# A fitted model's guesses for materials that may not exist (not calculations)

hafnium niobium tantalum oxynitride glass (Nb/(Hf+Nb+Ta) = 0.36, Ta/(Hf+Nb+Ta) = 0.09, N/(N+O) = 0.12) | ML-DFT (r2SCAN) (remark: a learned potential made the glass) | static dielectric constant 22.2